| crystal | symmetry | case | theory | remark | result |
|---|---|---|---|---|---|
| Ni4CaPtSi8B4O28 | Fmm2 | - | ML-r2SCAN | - | shear modulus 68 GPa |
| TlCu7 | Fm-3m | (111)-oriented surface | ML-r2SCAN | - | surface energy 0.96 J/m2 |
| amorphous Si32Sb29Se27S12 | - | - | ML-r²SCAN+D3 | a learned potential made the glass | formation energy -0.15 eV/atom |
| Rb12Ta3NbS16 | C2/c | - | ML-r2SCAN | - | electronic permittivity by r2SCAN 3.45 |
| CaTi4O8 | P-1 | - | ML-r²SCAN+U and HSE06 | - | static dielectric constant 21.2 |
| W3Ga–a-ZrO2 interface | - | - | ML-r2SCAN | a learned potential made the glass; this method failed a lab check | effective work function 4.10 eV |
| Cmce CoGe2(110)/P2_1/c La2SiO5(10-1) interface | - | - | ML-r²SCAN+rVV10 with HSE06 band edges | this method failed a lab check | electron barrier 2.70 eV |
| PtInO2 | P63/mmc | (0001) surface | ML-RPBE | - | adsorption energy of OH by RPBE 0.04 eV |
| Y3Ta5Bi2O20 | P2/c | - | ML-r²SCAN+U | - | electron effective mass 2.12 m_e |
| amorphous Si70Al23B4P3 oxide | - | - | ML-r²SCAN+rVV10 | a learned potential made the glass | Young's modulus 70 GPa |
| junction between InGaAs (In fraction 0.4375) and InAlP (In fraction 0.75), (110) orientation, at the in-plane lattice constant of InP | - | - | ML-HSE06 + spin-orbit coupling | this method failed a lab check | hole barrier from the first layer into the second 0.52 eV |
| Sn(100) on LiGaO2(100) (β-NaFeO2 structure) | - | - | ML-r²SCAN+rVV10 with HSE06 band edges | - | electron barrier 1.62 eV |
| Fm-3m ZrN(100) on top of P-31m SrSb2O6(11-20) | - | - | ML-r²SCAN+rVV10 | this method failed a lab check | work of separation 3.24 J/m² |
| Zr8Ni2Pt | P-42m | - | ML-r2SCAN | - | plasma frequency 2.16 eV |
| junction between InAlAs (In fraction 0.3125) and AlGaAs (Al fraction 0.625), (001) orientation, at the in-plane lattice constant of GaAs | - | - | ML-HSE06 + spin-orbit coupling | this method failed a lab check | electron barrier from the first layer into the second 0.10 eV |
| InGaN2 | I-42d | point defect O(N) | ML-r²SCAN with HSE06 band edges | further charges may be stable | transition level above valence band (+1/0) 1.49 eV |
| SrSiTeO6 | P312 | - | ML-r2SCAN | - | hole mass 7.7 m_e |
| PbCrPa2O8 | P2_1/c | - | ML-r2SCAN | - | formation energy -2.93 eV/atom |
| Sc3Al8Zn3CuNi9 | F-43m | - | ML-r2SCAN | - | bulk modulus 136 GPa |
| Sr2GaSnN3 | Pnma | - | ML-r2SCAN | - | electronic permittivity by r2SCAN 6.56 |
| Cu2ZnMnSe4 | I-42m | - | ML-HSE06 | - | estimated band gap 0.00 eV |
| amorphous Se73Te16Al11 | - | - | ML-r²SCAN with HSE06's shift | a learned potential made the glass; this method failed a lab check | estimated Tauc gap 1.05 eV |
| MnAsF4 | P2_1/c | at 300 K | ML-r²SCAN+U | - | isotopically pure lattice thermal conductivity 1.38 W/(m K) |
| K4TlAsCl12 | I4_1/amd | - | ML-r²SCAN+rVV10 | - | shear modulus 8.4 GPa |